Rough figures, taken from calculations and perturbed at random

HfO2, Mn(i) carrying total charge +3, monoclinic, unpaired electrons: 4 by approximate r2SCAN -> migration energy (within the (1 0 0) plane) 3.35 eV
diamond cubic Si [Fd-3m], Pt in place of one Si atom beside N substituting for Si by approximate HSE06 -> binding energy at E_F = the valence band's top 1.19 eV
β-Si3N4, C_N-Hf_Si pair by approximate HSE06 -> transition level below conduction band (0/-1) 3.39 eV
GaSb [F-43m], N_int in charge state -1, zinc-blende by approximate HSE06 (remark: r2SCAN's barrier changed by -0.35 eV from the smaller supercell to the larger, so it may not be converged in the cell's size; The final single points moved r2SCAN's barrier by +0.31 eV, so it depends on the k-points, or on which electronic state a run finds) -> rate-limiting migration barrier (in all three dimensions) 1.1 eV
WSe2, Cr interstitial in the +1 charge state, bulk 2H, unpaired electrons: 5 by approximate r2SCAN -> diffusion barrier (within the (0 0 1) plane) 0.39 eV
HfZrO4 [Pc], La substituting for Hf with Mg at a site normally held by Hf as its nearest neighbour, an ordered alloy by approximate HSE06 (remark: the host may rearrange around Mg_Hf(+1); a lower state of Mg_Hf(+1) may be missing) -> pair binding energy at total charge 0 1.68 eV
anatase (TiO2), N_O-Y_Ti pair by approximate HSE06 -> stabilization energy of the pair in N_O(+2) + Y_Ti(-1) → N_O–Y_Ti(+1) 0.7 eV
3C-SiC, diffusing He interstitials in charge state 0 by approximate r2SCAN -> migration energy (in all three dimensions) 1.82 eV
ZB GaAs, Si on the As sublattice next to one Te atom in place of a host As atom by approximate HSE06 -> binding energy for Si_As(-1) + Te_As(+1) → Si_As–Te_As(0) 0.25 eV
theta-Al2O3 [C2/m], Hf occupying one Al site directly beside Hf occupying one Al site by approximate HSE06 -> binding energy of the neutral pair 0.75 eV
GaN [P63mc], S interstitial, q = 0, wurtzite by approximate HSE06 -> migration barrier (within the (0 0 1) plane) 1.27 eV
C [Fd-3m], 1NN complex of a single Mg atom replacing C with substitutional Mg on the C site by approximate HSE06 -> energy gain upon Mg_C(-1) + Mg_C(-1) → Mg_C–Mg_C(-2) 4.39 eV
zircon, ZrSiO4, N-on-O substitution as a nearest neighbour of the O vacancy by approximate HSE06 (remark: N_O–v_O(+4) may not be converged) -> stabilization energy of the pair in N_O(+2) + v_O(+2) → N_O–v_O(+4) -0.44 eV
fluorite CaF2, O_F-Y_Ca pair by approximate HSE06 (remark: the host may rearrange around O_F–Y_Ca(+2)) -> transition level for +2/+1 relative to the VBM 1.47 eV
rutile SnO2, N(O) diffusing via V(O) in the +1 charge state by approximate r2SCAN -> hopping barrier for long-range diffusion (along [0 0 1]) 2.21 eV
InGaZnO4 [P2/m], single O interstitial as a nearest neighbour of Mg at a site normally held by Zn, an ordered alloy by approximate HSE06 -> association energy for Mg_Zn(0) + O_i(+1) + h⁺ → Mg_Zn–O_i(+2) 0.49 eV